MgSc2SeS3 (space group Pm)
functional: ML-r²SCAN + spin-orbit coupling
r2SCAN gap with the coupling: 1.59 eV

Mg2Pd3Ni9 (space group Cmcm)
functional: ML-r²SCAN
interband ε2 (1.5 eV): 28.0

Ti2Rh4Sn3Bi (space group P-4m2)
functional: ML-r²SCAN
lowest plasma frequency: 1.60 eV

MoNiAs2 (space group P63/mmc)
functional: ML-r²SCAN
states at the Fermi level: 0.319 per eV per atom

MnAl2Se3O (space group P1)
functional: ML-r²SCAN
vibrational free energy (1000 K): -333 meV/atom

Ac2Mg3Bi4O14 (space group C2/m), (40-1) facet, from the bulk band edges
functional: ML-r²SCAN
electron affinity: 4.26 eV

Ba3Ti3O8 (space group P-1)
functional: ML-r²SCAN+U
electron density of states mass: 2.41 m_e

EuAg2LaS4 (space group P3221)
functional: ML-HSE06+D3
estimated band gap with spin-orbit coupling: 0.94 eV

Ba2NaTaS3NO2 (space group R-3m)
functional: ML-r²SCAN + spin-orbit coupling
conduction spin splitting coefficient α: 0.0000 eV Å

BeGa2S4 (space group I-4)
functional: ML-r²SCAN+rVV10
density: 3.44 g/cm³

Cs5H4Br (space group C2/m)
functional: ML-r²SCAN+rVV10
Poisson ratio: 0.265

Bi2Sn2O7 (space group Fd-3m)
functional: ML-r²SCAN shifted to the HSE06 gap
direct absorption at 589 nm: 0.0 per μm

Sm5Ni3P10Pd2 (space group P-3)
functional: ML-r²SCAN
reflectance (650 nm): 46.5 %

RhZn2 (space group P4/mmm), neutral Zn vacancy, Zn-rich
functional: ML-r²SCAN
unrelaxed formation energy: 1.78 eV

VFeCuAgPo2Se2 (space group I-4)
functional: ML-DD-r²SCANH with spin-orbit coupling
excess of the least direct gap over the band gap by DD-r2SCANH: 0.183 eV

Mg2SO (space group P3221), Mg on S's site
functional: ML-r²SCAN+rVV10 with HSE06 band edges
remark: further charges may be stable
transition level below conduction band (+1/0): 1.04 eV

LaScO3(100) [Pnma] grown on Ca2SnO4(101) [Pbam]
functional: ML-r²SCAN+rVV10
interface dipole: 0.56 eV

Ca2InO3Br (space group P4/nmm), at 300 K
functional: ML-r²SCAN
frequency below which heat is carried (90%): 333 cm-1

Ag2MgSn (space group P4/mmm)
functional: ML-r²SCAN
lowest plasma frequency: 6.78 eV

InGaCu2Bi12 (space group P3m1)
functional: ML-r²SCAN+rVV10
unscreened plasma energy of free electrons: 3.57 eV

KCl (space group Pm-3m)
functional: ML-HSE06
estimated band gap with spin-orbit coupling: 6.65 eV

ScPdGa6 (space group P4/mmm)
functional: ML-r²SCAN
interband ε2 (1.25 eV): 38.1

a-Hf0.64Zr0.3Ba0.06Ox
functional: ML-r²SCAN with HSE06's shift
remark: a learned potential made the glass; this method failed a lab check
refractive index at 633 nm: 2.093

PdFe2S4 (space group C2/m)
functional: ML-r²SCAN
resistivity times mean free path: 32.0 ×10⁻¹⁶ Ω m²